Surrogate-model predictions

4H-SiC, Sr occupying one Si site paired with the C monovacancy at nearest-neighbour distance by ML-estimated HSE06 → binding energy (positive if they attract) (Sr_Si(-2) + v_C(+2) → Sr_Si–v_C(0)) 5.08 eV
monoclinic HfO2, B at a site normally held by Hf with Be at a site normally held by Hf as its nearest neighbour by ML-estimated HSE06 → binding energy (positive if they attract) (Fermi level at the host's own trapped hole's level) 1.11 eV
corundum (Al2O3), one Ba atom in place of a host Al atom in the first coordination shell of Ga on the O sublattice by surrogate HSE06 → fixed-charge binding energy (q = -1) 1.25 eV
wurtzite GaN, As_Ga-N_i complex by estimated HSE06 → fixed-charge binding energy (q = +3) -1.16 eV